These calculated values have been blurred a little, so none is exact.

Result for In0.25Ga0.75N on GaN(0001) with F incorporated interstitially at the interface (2.85×10¹⁴ cm⁻²), approximate r²SCAN level, ΔE (main interface site → interfacial interstitial site): 0.03 eV.
What does approximate r²SCAN give for the energy of the substitutional solute deep inside the Si region, relative to the primary interface site of substitutional S on Ge or Si sites at the Ge/Si(110) interface (1.59×10¹⁴ cm⁻²)? about 0.20 eV.
In the case of the AlAs/GaAs(001) heterojunction with an interfacial Sb_As defect (1.56×10¹⁴ cm⁻²), the ΔE vs. main interface site (As site, GaAs atomic layer 1) from approximate r²SCAN is 0.19 eV.
The approximate r²SCAN number for the ΔE vs. main interface site (Al site, Al0.5Ga0.5As atomic layer 1) of Be in place of Al or Ga at the interface of Al0.5Ga0.5As on GaAs(001) (1.56×10¹⁴ per cm²) is about 0.0 eV.
For a system consisting of O as an interstitial at the interface of GaAs on Ge(001) (1.55×10¹⁴ per cm²) (remark: a nearly equal site gives another shift), the approximate HSE energy of an interstitial in bulk GaAs relative to the main interface site is 0.56 eV.
Method: approximate r²SCAN; property: energy difference ΔE (substitutional site in the 2nd Ge atomic plane minus main interfacial site); structure: substitutional Al on the Ge site at the GaAs/Ge(110) interface (1.46×10¹⁴ cm⁻²); value: 0.3 eV.
Property: energy difference ΔE (substitutional site in the 2nd Ge atomic plane minus main interfacial site); system: substitutional In on Ge or Si sites at the Ge/Si(001) interface (1.69×10¹⁴ cm⁻²); approximate HSE value: about 0.00 eV.
We consider H as an interstitial at the interface of Ge on Si(110) (1.59×10¹⁴ per cm²), for which the approximate r²SCAN energy difference, interstitial in the Ge interior minus principal interface site is about -0.06 eV.
In the case of Al0.25Ga0.75As on GaAs(001) with F incorporated interstitially at the interface (1.56×10¹⁴ cm⁻²), the energy of an interstitial in bulk GaAs relative to the main interface site from approximate HSE is 0.6 eV.
Q: What is the approximate r²SCAN ΔE vs. main interface site (As site, In0.5Ga0.5As atomic layer 1) for O substituting for As or P at the In0.5Ga0.5As/InP(001) interface (1.43×10¹⁴ cm⁻²)? A: 0.18 eV.
Our approximate HSE estimate of the E_rel (Ga site, In0.5Ga0.5As interior, main interface site = 0) for an interfacial Sn impurity occupying the Al, Ga or In site in the In0.5Al0.5As-on-In0.5Ga0.5As(001) heterostructure (1.44×10¹⁴ cm⁻²) is -0.09 eV.
The approximate r²SCAN result for the ΔE vs. main interface site (As site, In0.5Al0.5As atomic layer 1) of Se substituting for As or P at the In0.5Al0.5As/InP(001) interface (1.43×10¹⁴ cm⁻²) is about 0.07 eV.
The energy of the substitutional solute deep inside the Si region, relative to the primary interface site that approximate r²SCAN assigns to Tl replacing Ge or Si at the interface between Si0.5Ge0.5 and the Si(001) substrate (1.69×10¹⁴ cm⁻²) (remark: the alloy is an ordered stand-in) is about 0.27 eV.
For substitutional Al on Ge or Si sites at the Ge/Si(111) interface (1.95×10¹⁴ cm⁻²), the energy of the substitutional solute deep inside the Si region, relative to the primary interface site at the approximate HSE level of theory is about 0.66 eV.
For In replacing Ge or Si at the interface between Si0.5Ge0.5 and the Si(111) substrate (1.95×10¹⁴ cm⁻²) (remark: the alloy is an ordered stand-in), the E(Si site, 2nd Si0.5Ge0.5 atomic layer) − E(main interface site) at the approximate HSE level of theory is about 0.0 eV.
If approximate r²SCAN is used for In substituting for Al or Ga at the AlAs/GaAs(001) interface (1.56×10¹⁴ cm⁻²), the resulting E(Ga site, 2nd GaAs atomic layer) − E(main interface site) is about 0.0 eV.
For Ge substituting for Ga or In at the In0.25Ga0.75As/GaAs(001) interface (1.56×10¹⁴ cm⁻²), the E(Ga site, 2nd In0.25Ga0.75As atomic layer) − E(main interface site) expected from approximate r²SCAN is about -0.01 eV.
